Surrogate-model predictions

Calculations on rhombohedral TlErS₂(0001)/cubic CdF₂(111) with ML-r²SCAN+rVV10 yield a work of separation of 0.33 J/m².

With ML-r²SCAN+rVV10, we obtain for orthorhombic Ca₂SiO₄(110)/orthorhombic CaNb₂O₄(011) a work of separation of 1.32 J/m².

Calculations on P-6m2 WC(10-10) on I4/mcm Cr5B3(101) with ML-r²SCAN+rVV10 yield a work of separation of 5.97 J/m².

Calculations on Fm-3m Au(111) on P63/mmc Hf(10-10) with ML-r²SCAN+rVV10 yield a work of separation of 3.99 J/m².

Calculations on cubic CoAl(100)/tetragonal AgAlSe₂(110) with ML-r²SCAN+rVV10 (remark: this method failed a lab check: work of separation) yield a work of separation of 2.98 J/m².

Calculations on hexagonal Re(0001)/cubic Nb₃Pt(100) with ML-r²SCAN+rVV10 yield a work of separation of 4.99 J/m².

With ML-r²SCAN+rVV10, we obtain for hexagonal Co(101̄1)/cubic GeTe(100) (remark: this method failed a lab check: work of separation) a work of separation of 2.21 J/m².

Calculations on rhombohedral HgIn(101̄4)/fcc Au(111) with ML-r²SCAN+rVV10 yield a work of separation of 1.77 J/m².

Calculations on tetragonal V₃B₂(100)/hexagonal WN(101̄0) with ML-r²SCAN+rVV10 yield a work of separation of 4.27 J/m².

Calculations on Pm-3m ZrIr3(110) on P63/mmc Ta2AlC(0001) with ML-r²SCAN+rVV10 yield a work of separation of 6.4 J/m².

With ML-r²SCAN+rVV10, we obtain for the CuAu(101)/LaGaO₃(010) (orthorhombic perovskite type) interface (remark: this method failed a lab check: a work of adhesion's change between two substrates) a work of separation of 1.58 J/m².

With ML-r²SCAN+rVV10, we obtain for fcc Ac(111)/Heusler Co₂MnSn(110) a work of separation of 2.47 J/m².

With ML-r²SCAN+rVV10, we obtain for P-3m1 Ti2O(0001) on Pnma Mg2SiO4(100) (remark: this method failed a lab check: work of separation) a work of separation of 1.48 J/m².

Calculations on Pm-3m RuAl(110) on Immm Na2PtO2(011) with ML-r²SCAN+rVV10 (remark: this method failed a lab check: work of separation) yield a work of separation of 0.81 J/m².

Calculations on fcc Cu(110)/rhombohedral Y₆WO₁₂(101̄1) with ML-r²SCAN+rVV10 (remark: this method failed a lab check: work of separation) yield a work of separation of 1.28 J/m².

Calculations on P63mc ZnO(10-10) on Pnma GdGaO3(110) with ML-r²SCAN+rVV10 yield a work of separation of 1.89 J/m².

Calculations on cubic YZn(100)/cubic Ir(110) with ML-r²SCAN+rVV10 yield a work of separation of 4.85 J/m².

Calculations on tetragonal Nb₃B₂(111)/bcc W(110) with ML-r²SCAN+rVV10 yield a work of separation of 5.37 J/m².

With ML-r²SCAN+rVV10, we obtain for bcc Nb(100)/cubic BaMoO₃(100) a work of separation of 3.57 J/m².

With ML-r²SCAN+rVV10, we obtain for tetragonal YSi₂(101)/orthorhombic ScAlN₂(100) [wurtzite (11-20)] (remark: this method failed a lab check: work of separation) a work of separation of 1.93 J/m².

Calculations on P63/mmc Hf(10-11) on Fm-3m TbTe(100) with ML-r²SCAN+rVV10 yield a work of separation of 1.84 J/m².

Calculations on cubic YPt₃(100)/L12 HfIr₃(100) with ML-r²SCAN+rVV10 yield a work of separation of 6.47 J/m².

With ML-r²SCAN+rVV10, we obtain for Fm-3m ErSb(100) on Pm-3m LaMg(100) a work of separation of 1.49 J/m².

With ML-r²SCAN+rVV10, we obtain for the Sr(001)/YAlO₃(010) (orthorhombic perovskite type) interface (remark: this method failed a lab check: a work of adhesion's change between two substrates) a work of separation of 2.38 J/m².

Calculations on orthorhombic Ir₂Si(001)/B2 TiRe(110) with ML-r²SCAN+rVV10 yield a work of separation of 5.09 J/m².

Calculations on tetragonal Cr₅B₃(101)/cubic LaRh₂(110) with ML-r²SCAN+rVV10 yield a work of separation of 4.36 J/m².

With ML-r²SCAN+rVV10, we obtain for Fddd TiGe2(111) on Pm-3m YMg(100) a work of separation of 3.1 J/m².

With ML-r²SCAN+rVV10, we obtain for cubic ScS(100)/tetragonal MoO₂(001) a work of separation of 1.78 J/m².

With ML-r²SCAN+rVV10, we obtain for R-3m Bi3Se4(0001) on P-62m Pd2Ge(11-21) a work of separation of 0.96 J/m².

With ML-r²SCAN+rVV10, we obtain for tetragonal Y₂BiO₂(001)/tetragonal ZnSnP₂(110) (remark: this method failed a lab check: work of separation) a work of separation of 2.36 J/m².

Calculations on NaTl-type LiGa(100)/cubic RuSi(100) with ML-r²SCAN+rVV10 (remark: this method failed a lab check: work of separation) yield a work of separation of 2.4 J/m².

Calculations on cubic La(111)/tetragonal WSi₂(001) with ML-r²SCAN+rVV10 yield a work of separation of 3.5 J/m².